Surrogate-model predictions

Pnma Sr2Ge(100) on P63mc ZnO(10-10) / surrogate r2SCAN+rVV10 / work of separation: 1.6 J/m²
Cmcm Fe3Al2Si4(010) on Fm-3m Au(111) / surrogate r2SCAN+rVV10 / work of separation: 3 J/m²
I4/m Ti5Se4(100) on I41/amd CaCrO4(101) / surrogate r2SCAN+rVV10 (remark: this method failed a lab check: work of separation) / work of separation: 1 J/m²
Pmmn RuB2(110) on Fm-3m VN(100) / surrogate r2SCAN+rVV10 / work of separation: 2 J/m²
I4mm BaSrTi2O6(110) [perovskite (100)] on P-3m1 Mg3Sb2(0001) / surrogate r2SCAN+rVV10 / work of separation: 1.5 J/m²
P63/mmc Ru(0001) on P6222 NbGe2(10-11) / surrogate r2SCAN+rVV10 / work of separation: 4.1 J/m²
P-6m2 ZrTe(11-20) on R-3m KLaO2(0001) / surrogate r2SCAN+rVV10 (remark: this method failed a lab check: work of separation) / work of separation: 0.3 J/m²
P4/mmm MnPt(001) on P63/mmc Ti(10-10) / surrogate r2SCAN+rVV10 / work of separation: 4.6 J/m²
Fm-3m TiN(100) on P63/mmc V2GaC(0001) / surrogate r2SCAN+rVV10 / work of separation: 3.1 J/m²
Im-3m Na(100) on Pm-3m KZnF3(100) / surrogate r2SCAN+rVV10 (remark: this method failed a lab check: work of separation) / work of separation: 1 J/m²
Fm-3m NiSi2(111) on Cmcm LaRh(010) / surrogate r2SCAN+rVV10 / work of separation: 2.3 J/m²
F-43m CdTe(100) on Pnma BaCeO3(010) / surrogate r2SCAN+rVV10 / work of separation: 0.9 J/m²
Im-3m Na(100) on Pm-3m VTc(100) / surrogate r2SCAN+rVV10 / work of separation: 1.4 J/m²
R-3m Ba3P2O8(0001) on P63/mmc MoS2(0001) / surrogate r2SCAN+rVV10 / work of separation: 0.3 J/m²
Pnma Ni2Ge(100) on P63/mmc LaSeF(10-10) / surrogate r2SCAN+rVV10 (remark: this method failed a lab check: work of separation) / work of separation: 0.5 J/m²
Pm-3m VIr3(111) on Fm-3m Ir(100) / surrogate r2SCAN+rVV10 / work of separation: 5.7 J/m²
Fd-3m YIr2(111) on Fm-3m Cu(100) / surrogate r2SCAN+rVV10 / work of separation: 3.1 J/m²
P63/mmc Hf(10-10) on P4/mmm TlAlF4(001) / surrogate r2SCAN+rVV10 (remark: this method failed a lab check: work of separation) / work of separation: 1.1 J/m²
Fm-3m Ar(110) on Fm-3m Na2Te(110) / surrogate r2SCAN+rVV10 / work of separation: 0.1 J/m²
Cu3Au(111)/CaTiO3(001) / surrogate r2SCAN+rVV10 (remark: this method failed a lab check: a work of adhesion's change between two substrates) / work of separation: 0.9 J/m²
R-3m Sb(0001) on Pm-3m PdCu3(100) / surrogate r2SCAN+rVV10 / work of separation: 1.7 J/m²
I4/mmm WSi2(001) on Fd-3m YPt2(110) / surrogate r2SCAN+rVV10 / work of separation: 3.8 J/m²
Cu(001)/ZrN(110) / surrogate r2SCAN+rVV10 (remark: this method has passed no lab check, and failed one on pairs that react) / work of separation: 2.8 J/m²
P-62m Pd2Si(11-21) on Pm-3m PrHg(111) / surrogate r2SCAN+rVV10 / work of separation: 2.5 J/m²
P-31m Ta2N(0001) on I4/mcm CoSn2(110) / surrogate r2SCAN+rVV10 / work of separation: 3.9 J/m²
P4/mbm Hf3Ge2(111) on Pna21 ZnSiN2(100) / surrogate r2SCAN+rVV10 (remark: this method failed a lab check: work of separation) / work of separation: 3 J/m²
P6/mmm ZrB2(10-11) on Fm-3m Cu(110) / surrogate r2SCAN+rVV10 / work of separation: 3.3 J/m²
P63/mmc MnTe(10-10) on Cmcm AgCuS(001) / surrogate r2SCAN+rVV10 / work of separation: 1.1 J/m²
Pm-3m VIr3(111) on Cmcm ScGe(001) / surrogate r2SCAN+rVV10 / work of separation: 3.4 J/m²
Pbcn Rh2O3(100) on P-43m Cu3TaS4(110) / surrogate r2SCAN+rVV10 / work of separation: 1.1 J/m²
P6/mmm ZrB2(0001) on P63/mmc Nb2AlC(0001) / surrogate r2SCAN+rVV10 / work of separation: 8.4 J/m²
P63/mmc Re(0001) on F-43m GaAs(100) / surrogate r2SCAN+rVV10 (remark: this method failed a lab check: work of separation) / work of separation: 2.9 J/m²